Output of a DFT surrogate:

ML-r²SCAN on a learned potential's paths gives V_Zn migration in CaCo2Zn9 [I4_1/amd, tetragonal] (path: the easiest) an activation barrier for hopping of 0.4 eV.
ML-DFT (r2SCAN) predicts that ordered CaSe0.25S0.75 [P4/mmm, tetragonal] has an ε_elec from r2SCAN of 4.7.